| crystal | space group | case | method | remark | result |
|---|---|---|---|---|---|
| (Ta₂O₅)₀.₉₆₁(TiO₂)₀.₀₃₉ glass | - | - | ML-r2SCAN+rVV10 | a learned potential made the glass | energy of formation -3.03 eV/atom |
| SrCa₄O₅ | I4/m | (110) slab | ML-r2SCAN | - | ionization potential 3.90 eV |